Surrogate-model predictions

Task: estimate the ML-predicted r2SCAN+rVV10 result for an α-Ti$_{3}$AlC$_{2}$(0001)/tetragonal NbP(103) stack.
Answer: work of separation 4.2 J/m²

Task: estimate the ML-predicted r2SCAN+rVV10 result for C2/m Ga2O3(100) on P4/nmm PbBrF(001).
Answer: work of separation 0.3 J/m²